Predictions of a model fitted to DFT for known or invented materials (not calculations).

ML-DFT-r2SCAN run on amorphous In22As10S68 (remark: a learned potential made the glass) finished: static dielectric constant = 12.8
ML-DFT-r2SCAN run on amorphous TaMgON (27.8 at.% Ta, 7.8 at.% Mg, 38.6 at.% O and 25.8 at.% N) (remark: a learned potential made the glass) finished: static dielectric constant = 22.3
ML-DFT-r2SCAN run on amorphous Sn47Hf29In24 oxide (remark: a learned potential made the glass) finished: static dielectric constant = 16.1
ML-DFT-r2SCAN run on amorphous Si62Cu31Ba7 oxide (remark: a learned potential made the glass) finished: static dielectric constant = 6.35
ML-DFT-r2SCAN run on amorphous Zn75Si13Ta12 oxide (remark: a learned potential made the glass) finished: static dielectric constant = 12.7
ML-DFT-r2SCAN run on amorphous As-Se-Sn (26 at.% Se and 24 at.% Sn, balance As) (remark: a learned potential made the glass) finished: static dielectric constant = 24.9
ML-DFT-r2SCAN run on amorphous titanium bismuth lanthanum oxide (Bi/(Ti+Bi+La) = 0.3, La/(Ti+Bi+La) = 0.06) (remark: a learned potential made the glass) finished: static dielectric constant = 31.4
ML-DFT-r2SCAN run on amorphous Si57Mo43 oxynitride with 71% N (remark: a learned potential made the glass) finished: static dielectric constant = 14.1
ML-DFT-r2SCAN run on amorphous Ni51Al37Zr12 oxide (remark: a learned potential made the glass) finished: static dielectric constant = 12.3
ML-DFT-r2SCAN run on La-doped SiO₂ glass (21 cation % La) (remark: a learned potential made the glass) finished: static dielectric constant = 7.26
ML-DFT-r2SCAN run on amorphous Fe oxide (remark: a learned potential made the glass) finished: static dielectric constant = 15.5
ML-DFT-r2SCAN run on amorphous niobium lanthanum hafnium oxide (La/(Nb+La+Hf) = 0.36, Hf/(Nb+La+Hf) = 0.13) (remark: a learned potential made the glass) finished: static dielectric constant = 22.4
ML-DFT-r2SCAN run on amorphous silicon lutetium magnesium oxide (Si0.85Lu0.09Mg0.06O1.895) (remark: a learned potential made the glass) finished: static dielectric constant = 4.85
ML-DFT-r2SCAN run on amorphous Te-Ga-Ge-Se (33 at.% Ga, 7 at.% Ge and 7 at.% Se, balance Te) (remark: a learned potential made the glass) finished: static dielectric constant = 16.8
ML-DFT-r2SCAN run on amorphous Ge73Bi27 oxide (remark: a learned potential made the glass) finished: static dielectric constant = 10.4
ML-DFT-r2SCAN run on amorphous aluminum tantalum silicon oxide (Ta/(Al+Ta+Si) = 0.38, Si/(Al+Ta+Si) = 0.16) (remark: a learned potential made the glass) finished: static dielectric constant = 10.0
ML-DFT-r2SCAN run on amorphous lanthanum titanium magnesium oxide (Ti/(La+Ti+Mg) = 0.37, Mg/(La+Ti+Mg) = 0.15) (remark: a learned potential made the glass) finished: static dielectric constant = 22.7
ML-DFT-r2SCAN run on amorphous zirconium tantalum oxide (Zr0.79Ta0.21O2.105) (remark: a learned potential made the glass) finished: static dielectric constant = 23.3
ML-DFT-r2SCAN run on amorphous Hf62La24Al11Zr3 oxynitride with 42% N (remark: a learned potential made the glass) finished: static dielectric constant = 23.0
ML-DFT-r2SCAN run on amorphous Te52Pb48 oxide (remark: a learned potential made the glass) finished: static dielectric constant = 20.8
ML-DFT-r2SCAN run on amorphous SiBaAlON (28.5 at.% Si, 11.4 at.% Ba, 3.9 at.% Al, 20.2 at.% O and 36 at.% N) (remark: a learned potential made the glass) finished: static dielectric constant = 10.6
ML-DFT-r2SCAN run on amorphous Ge-Te-S-Se (33 at.% Te, 15 at.% S and 12 at.% Se, balance Ge) (remark: a learned potential made the glass) finished: static dielectric constant = 18.7
ML-DFT-r2SCAN run on amorphous Se oxynitride with 68% N (remark: a learned potential made the glass) finished: static dielectric constant = 9.0
ML-DFT-r2SCAN run on amorphous LaHfON (35.2 at.% La, 5.7 at.% Hf, 48.4 at.% O and 10.6 at.% N) (remark: a learned potential made the glass) finished: static dielectric constant = 26.6